Output of a DFT surrogate for possibly hypothetical materials (not simulated directly)

Crystal; Symmetry; Case; Functional; Remark; Result
HfBaF6; Cmme; S dopant on a F site (S_F); ML-r2SCAN with HSE06 band edges; further charges may be stable; transition level above valence band (+1/0) 4.1 eV
MgBe2Te3; Imm2; (010) surface; ML-r2SCAN+rVV10; -; ionization energy 5.7 eV
In0.75Ga0.25As0.5P0.5/Al0.25Ga0.75As0.25Sb0.75 on AlSb(110); -; -; ML-HSE06 + spin-orbit coupling; this method failed a lab check; electron barrier from the first layer into the second 0.7 eV
ScCl3; P63/mmc; -; ML-r2SCAN+rVV10; -; electron effective mass 2.4 electron masses
Rh5RbS8; C2/m; neutral Rb vacancy (V_Rb), Rb-rich growth conditions; ML-r²SCAN; -; formation energy 2.7 eV
interface between OsRh and hafnium silicate, interfacial oxygen 7 nm⁻²; -; -; ML-r²SCAN; a learned potential made the glass; unrelaxed work of separation 0.9 J/m²
MnRu7O16; P1; O interstitial (O_i); ML-r2SCAN with HSE06 band edges; further charges may be stable; transition level above valence band (+1/0) 0.7 eV
amorphous Zr0.7Sc0.3O1.85 on Si; -; -; ML-r2SCAN with hybrid band edges; "a learned potential made the glass; this method failed a lab check"; electron barrier 1.2 eV
ZnLaBa2; Cm; -; ML-r²SCAN; -; plasma frequency 1.8 eV
Ag3LiSe2; P-3m1; -; ML-GGA-PBEsol; -; shear modulus 14 GPa
ZnIrTi6; Pm-3; -; ML-r2SCAN, from the Fermi surface; -; mean plasma frequency 2.6 eV
La2O3-Al2O3-SiO2 glass (molar ratio 40.8:25.8:33.3); -; -; an ML model of a learned potential; -; density 4.7 g/cm³
tetragonal manganese aluminum (101)/tetragonal InGaAs2(001) [zincblende (100)]; -; -; ML-r2SCAN+rVV10 with HSE06 band edges; this method failed a lab check; electron barrier 0.2 eV
InVO5P; C2/c; -; ML-r2SCAN+U; -; bulk modulus 143 GPa
amorphous Al42Y30Si22Ti6 oxynitride with 28% N; -; -; ML-HSE; a learned potential made the glass; estimated gap with tail states 3.8 eV
Er3Zr2Hf2; C2/m; -; ML-r²SCAN; -; plasma frequency 2.7 eV
AlGaO3; Pna21; Si dopant on a Ga site (Si_Ga); ML-HSE; further charges may be stable; transition level above valence band (+1/0) 5.2 eV
Hf0.83Zr0.11Mg0.06O1.36N0.38 glass; -; -; ML-r2SCAN+rVV10; a learned potential made the glass; formation energy -3.2 eV/atom
R3m Sb2TeSe2(0001) on F-43m InP(111)B, fit 2; -; -; ML-r2SCAN+rVV10; this method failed a lab check; work of separation 0.4 J/m²
Al2ZnRe6; Pmma; -; ML-r²SCAN; -; plasma frequency 3.2 eV
RuAl(110) on Y2Si2O7(110) (thortveitite structure); -; -; ML-r2SCAN+rVV10 with HSE06 band edges; -; electron barrier 2.4 eV
In0.625Ga0.375As0.6875P0.3125/Hg0.5Cd0.5S on GaSb(001); -; -; ML-HSE06 + spin-orbit coupling; this method failed a lab check; electron barrier from the first layer into the second -0.2 eV
amorphous As70Ta30 oxide; -; -; ML-r²SCAN; a learned potential made the glass; formation energy -2.2 eV/atom
Al2O3-SiO2-SrO glass (molar ratio 29:43.9:27.1); -; -; ML-r²SCAN; a learned potential made the glass; estimated gap with tail states 4.3 eV
interface of barium titanate with BaxPb1−xTiO3 (x = 0.5) (substrate: BaTiO3(001)); -; -; an ML model of a dielectric-dependent hybrid + spin-orbit coupling; this method failed a lab check; hole barrier from the first layer into the second -0.6 eV
Cr4BRu4W; P63/mmc; -; ML-r²SCAN; -; formation energy 0.0 eV per atom
Th6Zr3Pb3O7; P3m1; -; ML-HSE; -; estimated band gap 0.0 eV
Sr4Rh2TiO9; P321; -; ML-HSE; -; estimated band gap 3.6 eV
AgCuCa2Na4Cl16; C2/c; -; ML-r2SCAN+rVV10; -; formation energy -1.6 eV per atom
Ga2LaAsN2; P21/m; -; ML-r²SCAN; -; formation energy -0.8 eV per atom
Cmc21 Gd3GaO6(110) on R-3 BaSnF6(11-20); -; -; ML-r2SCAN+rVV10 with HSE06 band edges; 4f levels left out; valence offset (film less substrate) 4.2 eV
Ga5Ru6W; Cmmm; -; ML-r²SCAN; -; estimated band gap 0.0 eV